Neural-network predictions for possibly hypothetical materials (not first-principles results)

CdLu on amorphous HfSiO4 by ML-r2SCAN meta-GGA (remark: a learned potential made the glass) -> unrelaxed work of separation 2.23 J/m²
C3Ir electrode on Al2O3 by ML-r2SCAN meta-GGA (remark: a learned potential made the glass) -> unrelaxed work of separation 1.43 J/m²